Estimates, from a fitted model

For each compound: ML-estimated phonon thermal conductivity [W/(m K)]; ML-estimated volume per atom [Å³]; ML-estimated point of fusion [kelvin]
Pt$_{0.99}$Rh$_{0.01}$As$_2$ = 19.0 17.66 1613
Dy1 Ir1 Sn2 (Cmcm) = 3.25 21.8 1782